ML-r²SCAN predicts that a (100)-oriented surface of Tm2C2Te (C2/m) has a work function of 3.73 eV.
ML-r²SCAN predicts that a (113)-oriented surface of Ti-Rh-Ga compound Ti4RhGa3 (P4/mmm) has a work function of 4.21 eV.
ML-r²SCAN predicts that a (001)-oriented surface of Y6Pt2S (yttrium platinum sulfide) (P21/c) has a work function of 2.93 eV.
ML-r²SCAN gives the (101) surface of Ca2Ru4IrMn4 (Fmmm) a work function of 3.49 eV.
ML-r²SCAN predicts that a (0001)-oriented surface of Ti4PN2S (P-6m2) has a work function of 5.37 eV.
ML-GGA-PBEsol predicts that a (210)-oriented surface of Nb3Ge5 (niobium germanide) (C2) has a work function of 4.41 eV.
ML-r²SCAN predicts that a (100)-oriented surface of Nd-Rh-Al compound Nd2Rh4Al3 (Cmce) has a work function of 3.48 eV.
ML-r²SCAN gives a (112)-oriented surface of Sr2Pd4PtSb3 (strontium palladium platinum antimonide) (P-4m2) a work function of 3.89 eV.